A fitted model's guesses for possibly hypothetical materials (not simulated directly).

Ti (0001)–Si-terminated W₅Si₃ (110) interface by ML-r²SCAN+rVV10 (remark: this method failed a lab check) → reversible work per unit area to separate the interface into two free surfaces 4.5 J m⁻²
InAl3Sb4 (P-43m), Zn on In's site, in the growth that favours it most by ML-r²SCAN+rVV10 with HSE06 band edges (remark: further charges may be stable) → ΔH_f (E_F = E_VBM + E_g/2) -0.2 eV
Hf2 Ni1 Sn1 (No. 11) by ML-DFT-r2SCAN → estimated band gap 0.0 eV
Cr(110) on V-ended VB2(0001) (aluminium diboride structure) by ML-r²SCAN+rVV10 (remark: this method failed a lab check) → reversible work per unit area to separate the interface into two free surfaces 5.0 J m⁻²
Hf1 La2 O9 Zr2 (No. 12) by ML-DD-r²SCANH with spin-orbit coupling → estimated band gap 6.0 eV
Nb(110) on MoC(10−11) (tungsten carbide structure) by ML-r²SCAN+rVV10 (remark: this method failed a lab check) → reversible work per unit area to separate the interface into two free surfaces 4.5 J m⁻²
LaAlO₃–La₀.₅Y₀.₅AlO₃ heterointerface, pseudomorphic on YAlO₃(001) by an ML model of a dielectric-dependent hybrid + SOC (remark: this method failed a lab check) → E_c(La₀.₅Y₀.₅AlO₃) - E_c(LaAlO₃) 0.9 eV
Al0.125Ga0.875Sb/MgS0.4375Se0.5625 on InP(110) by ML-HSE06 + SOC (remark: this method failed a lab check) → E_c(MgS₀.₄₃₇₅Se₀.₅₆₂₅) - E_c(Al₀.₁₂₅Ga₀.₈₇₅Sb) 0.1 eV
Sc (0001)–Hf-terminated SrHfO₃ (010) interface by ML-r²SCAN+rVV10 (remark: this method failed a lab check) → reversible work per unit area to separate the interface into two free surfaces 2.1 J m⁻²
Ga2SiO5 (P-1), interstitial Ga by ML-r²SCAN with HSE06 band edges (remark: further charges may be stable) → (+/0) thermodynamic transition level above the valence band edge 5.4 eV
Al10 Bi5 Gd6 I24 La3 O24 (No. 2) by ML-r²SCAN+rVV10 → electron effective mass 5 m₀
Ge1 Mo2 O7 (No. 5) by ML-r²SCAN+U+rVV10 → estimated band gap 0.7 eV
PdCoO₂ (0001)/Co₂B (101) interface by ML-r²SCAN+rVV10 (remark: this method failed a lab check) → work per unit area to separate the interface into two free surfaces 5.1 J m⁻²
Al (110) contact to KMgF₃ (100) by ML-r²SCAN+rVV10 with HSE06 band edges (remark: this method failed a lab check) → n-type SBH 3.3 eV
HfSn on top of 3C-SiC (001) by ML-r²SCAN with HSE06 band edges (remark: this method failed a lab check) → n-type SBH 0.3 eV
solid solution of magnesium in silver at a temperature of 650 K by ML-DFT-r2SCAN → free energy change per solute atom on segregation from the bulk to grain boundaries -0.1 eV